crystal; space group; functional; estimated band gap [eV]
Mg5Zr2Ge3N10; Cm; ML-DFT-r2SCAN; 1.95
Ba₄MgAg; P4/mmm; ML-DFT-r2SCAN; 0.00
LiMg₃Sc₈F₁₆; Cm; ML-r2SCAN+U+rVV10; 0.40
Ba₃CoRu₂O₉; P-3m1; ML-r2SCAN+U; 1.02
BaNi2Sn; P63/mmc; ML-DFT-r2SCAN; 0.00
Sr₃Mg₁₃Sc₆Zn₃; P-62m; ML-DFT-r2SCAN; 0.00
Ag₃CuF₈; C222; ML-DFT-r2SCAN; 0.03
Hf₃Zn₆Ni₇SeO₁₈; P1; ML-DFT-r2SCAN; 1.57
CrAlGe; P4/nmm; ML-DFT-r2SCAN; 0.00
Ca₇ZnIn₁₆S₃₂; P-43m; ML-r2SCANh; 2.72
Cs₃Bi₅P₃S₁₇; P4₁22; ML-r2SCAN+rVV10; 1.05
CoCuSe4; I4/mcm; ML-DFT-r2SCAN; 0.00